Estimated by a model fitted to DFT

InGaZnO4 in P2/m, Lu migration by the interstitial mechanism, ordered crystalline, charge +3 by ML-estimated r2SCAN => migration barrier 1.55 eV
4H-SiC in P63mc, interstitial Cr beside an extra, interstitial C atom by ML-predicted HSE06 (remark: shallow levels aren't counted) => position of the +1/0 level above the VBM 1.63 eV
zinc-blende GaP, Ga vacancy beside Mg at a Ga site by ML-predicted HSE06 => E_B (neutral) 1.03 eV
bixbyite In2O3, complex of Ag occupying one In site and the V_O defect at nearest-neighbour separation by ML-estimated HSE06 (remark: shallow levels aren't counted) => ε(+1/0) above the valence band maximum 0.77 eV
wurtzite GaN, Hf on Ga's site next to interstitial F by ML-HSE06 => binding energy of the neutral pair 3.55 eV
ZnTe in F-43m, Si atom occupying a Zn site next to a missing Te atom by surrogate HSE06 (remark: shallow levels aren't counted) => position of the 0/-1 level above the VBM 2.11 eV
β-Ga2O3, complex of an oxygen vacancy and an extra, interstitial beryllium atom by surrogate HSE06 (remark: shallow levels aren't counted) => ε(+4/+2) − E_V 2.05 eV
wurtzite AlN, complex of O substituting for N and the Sr_Al substitutional defect at nearest-neighbour separation by estimated HSE06 => binding energy (positive if they attract) (O_N(+1) + Sr_Al(-1) → O_N–Sr_Al(0)) 1.59 eV